The following values are all machine-learning estimates of the named functional's results, rather than calculations or measurements. Some random noise has been added.

Evaluating the solute segregation energy (energy with the dopant at its preferred interface site less that with it in the semiconductor) for niobium at an interstitial site at the interface of Sn on Si (111) (remark: an idealized interface) with ML-DFT-r2SCAN gives -1.60 eV.
The minimum segregation energy (interface minus semiconductor interior, at the most favourable site) obtained with ML-DFT-r2SCAN for a single hafnium interstitial where CuS$_2$ meets Si (110) (remark: an idealized interface) is -5.5 eV.
Q: What is the ML-DFT-HSE06 association energy (positive if bound) for neutral defects for substitutional vanadium complexed with substitutional barium in elemental silicon? A: 3.5 eV.
We consider the dopant-decorated vacancy BV in diamond-cubic Ge (Fd-3m) after capturing one molybdenum atom in an interstitial position, for which the ML-DFT-HSE06 incremental binding energy (separate cluster and interstitial minus the combined complex, all neutral) is 4.27 eV.
Our ML-DFT-r2SCAN estimate of the work of adhesion (energy per area to part the interface into relaxed surfaces, leaving the impurity where the energy is lower) for the CoAl (110)-on-WSi-terminated W5Si3-structured W$_5$Si$_3$ (110) interface carrying silicon impurities at 5.2e14 cm⁻² (remark: not checked against measurements) is 2.46 J m⁻².
The entry for the interface between Cr (110) and N-terminated antiperovskite-structured Ti$_3$AlN (001) containing a sheet density of 7.9e14 hydrogen atoms per cm² (remark: this method has passed no lab check, and failed one on pairs that react) records the ML-r2SCAN+rVV10 work of separation (relaxed separated slabs minus the joined interface, per unit area, with the impurity on its preferred side) as 2.4 J m⁻².
The relaxed separation work for the Sn (100)/β-YF3-structured YF$_3$ (010) stack with hydrogen at 0.92 monolayer coverage between the layers (remark: not checked against measurements), according to ML-DFT-r2SCAN, is about 0.11 J m⁻².
With the ML-DFT-HSE06 functional, the association energy for neutral defects (positive if bound) for a defect pair of boron in an interstitial position and titanium in an interstitial position (Bᵢ–Tiᵢ) in 2H-tungsten disulphide works out to about 1.9 eV.
Within ML-DFT-r2SCAN, the relaxed separation work for Ba (110) bonded to TaN-terminated ε-Fe2N-structured Ta$_2$N (10$\bar{1}$1) with 4.2 atoms of carbon per square nanometre in between (remark: not checked against measurements) comes to about 2.0 J m⁻².
Evaluating the segregation energy (dopant energy at the best interface site minus that inside the semiconductor) for one cobalt atom in an interstitial position located at the Ge (110)/CaGe boundary (remark: an idealized interface) with ML-DFT-r2SCAN gives about -1.5 eV.
The ML-DFT-HSE06 value of the trapping energy (energy released when the neutral cluster binds one more neutral interstitial) for one zinc atom in an interstitial position bound to the SiV complex in diamond-cubic Ge (Fd-3m, cubic) is about 5.4 eV.
Here the best-site segregation energy for Y on Si (111) with fluorine at an interstitial site at the interface (remark: an idealized interface) is given by ML-DFT-r2SCAN as -4.0 eV.
Based on ML-DFT-r2SCAN, the relaxed work of separation (impurity left on the energetically preferred surface) for Fe2P-structured Pd$_2$Si (0001) coated with Tl (0001), with 4.2e14 atoms/cm² of boron at the boundary (remark: not checked against measurements) is estimated at 1.34 J m⁻².
Entry for the (Te_Si–Au_i) defect complex in elemental silicon: ML-DFT-HSE06 binding energy (positive if they attract) (between neutral defects) = 0.6 eV.
At the ML-DFT-r2SCAN level, the segregation energy (energy change on moving the dopant from inside the semiconductor to its most stable interface site) for a substitutional bismuth atom at the SiGe (110) face beneath a layer of Nb$_3$Au$_2$ (relaxed from COD 1510447) (remark: an idealized interface) is -1.3 eV.
